1. C12H32N2O20Br4Sn6 [P-1]: ML-r²SCAN+rVV10 m*<sub>DOS</sub> (electrons) 2.9 m0
2. Al<sub>4</sub>Sb<sub>3</sub>P [No. 215]: ML-r²SCAN+rVV10 m*<sub>DOS</sub> (electrons) 0.44 m0
3. AgAl<sub>5</sub>Ta<sub>4</sub>O<sub>18</sub> [No. 8]: ML-r2SCAN m*<sub>DOS</sub> (electrons) 6.3 m0
4. CsCr2ICl2 [P21/m]: ML-r²SCAN+rVV10 m*<sub>DOS</sub> (electrons) 7.1 m0